Estimates, from a fitted model

# ML-estimated second-order elastic constant C13 [GPa]; ML-estimated hardness [GPa]
TeMo2O6 is 21.7 4.23
Ca2La3In2 intermetallic is 24.3 1.89
V2Si3O11 is 28.0 8.7
ZnGeO3 is 102 9.8
Zr4As2O5 is 95 10.0
TaSe1.4Te0.6 (P63/mmc) is 13.4 2.47
VZn3NO7 (P-6, No. 174) is 65 3.37
F2 is 2.73 0.52
Er2Mg intermetallic (P63/mmc, No. 194) is 28.5 1.11
Cd0.97Mn0.03O2H2 is 21.3 2.06
Gd0.4Lu0.6 is 25.1 0.83
TbZnAu3 intermetallic is 94 3.33
FeP0.97O0.03 is 91 8.4
iron cobalt arsenide (Fe1.85Co0.15As) is 76 5.3
EuV3Ga3Sb2S16 is 17.8 2.41
LiTaSO6 is 39.6 4.89
CsMgSbAs is 13.2 2.09
CaCF6 is 7.4 1.18
GeO is 10.7 3.52
Mn1.18Sn2.82 is 26.2 2.35
Mg0.99Mn0.01O2H2 (P-3m1, No. 164) is 8.4 3.94
Cu3AsIBr3F15 is 11.9 1.79
AlOBr is 11.2 3.62
TiGa2 intermetallic is 67 3.97
K6LaHg22 intermetallic is 17.7 0.84